Estimates, from a fitted model

Table. ML-estimated energy gap [eV].
RbPCdO4: 4.84
K2Sm2Sb2Se9: 1.40
Ni0.5Cu0.5O: 1.72
Ia-3 Al0.08Sc1.92O3: 6.15
Ge0.1PIn0.9: 1.40
KSc5Se8: 1.41
EuSb1.4Bi0.6S4: 1.05
HfCO4: 6.63
Rb2GeSb2Cl16: 2.97
P21/c Nd2CoTiO6: 1.67
Si4As4Rh: 1.41
Li0.5Zn0.5Ge1.8Ga0.2N3: 3.42
In0.8Fe0.2F3: 4.42
RbAg5(AsS4)2: 1.99
EuS3: 1.52
Lu0.52Er0.48VO4: 3.65